formula  space group  case  theory  result
ScSr2O3I(001) surface  #129  -  ML-DFT-r2SCAN  ionization potential (IP) 6.8 eV
TlIn5Zr2B8O24  #148  at 300 K  ML-DFT-r2SCAN  isotopically pure κ_ph 2.4 W/(m K)